To the reader: each result here is what a machine-learned model estimates the named functional would give, not a calculation or measurement. Some random noise has been added.

For the binding energy (neutral defects, positive if bound) of the Pd_Hf–Ti_Si center in HfSiO4 (I4_1/amd), ML-hybrid DFT (HSE06) yields about 1.11 eV.
Our ML-hybrid DFT (HSE06) estimate of the E_bind (neutral defects, > 0 is attractive) for the calcium–platinum complex (Ca_B–Pt_i) in cubic BAs is 3.83 eV.
The binding energy Eb for neutral pair from neutral constituents (energy cost of separating the pair) obtained with ML-hybrid DFT (HSE06) for N on O's site next to interstitial Cu in wurtzite BeO (P63mc) is about 6.0 eV.
Applied to the Se_Sb–F_Sb center in GaSb-I, ML-hybrid DFT (HSE06) gives the complex binding energy (positive = bound) for neutral pair from neutral constituents as 0.3 eV.
The complex binding energy (energy released on pairing) for neutral pair from neutral constituents obtained with ML-hybrid DFT (HSE06) for Ga-site Cr complexed with Co in an interstitial position in gallium(III) arsenide is 1.1 eV.
The ML-hybrid DFT (HSE06) functional places the neutral-pair binding energy for S substituting for Mo as a nearest neighbour of one Nb atom in place of a host Te atom in ML MoTe2 at 2.74 eV.
ML-hybrid DFT (HSE06) | a P–vacancy defect pair (P_N–V_B) in zinc-blende BN | Eb for neutral pair from neutral constituents (positive = bound) | 6.10 eV
In ML-hybrid DFT (HSE06), the binding energy E_b for neutral pair from neutral constituents (> 0 is attractive) associated with a nearest-neighbor Zn_i–Na_In pair in CuAu-I ordered InGaAs2 (ordered mixed crystal) is about 2.89 eV.
What does ML-hybrid DFT (HSE06) give for the association energy (neutral pair from neutral constituents, energy released on pairing) of As-site Br next to Ga-site C in CuAu-I ordered In$_{0.5}$Ga$_{0.5}$As (an ordered alloy)? 1.00 eV.
Applied to C on B's site next to Y on B's site in h-BN (P63/mmc), ML-hybrid DFT (HSE06) gives the binding energy Eb (positive means attraction) for neutral pair from neutral constituents as 1.04 eV.
Method: ML-hybrid DFT (HSE06); property: binding energy Eb (neutral pair from neutral constituents, energy cost of separating the pair); structure: interstitial Co next to interstitial Hf in wurtzite BeO (P63mc); value: about 1.20 eV.
Evaluating the binding energy (positive if they attract) (between neutral defects) for Cr on B's site next to interstitial F in BN (F-43m) with ML-hybrid DFT (HSE06) gives about 1.2 eV.
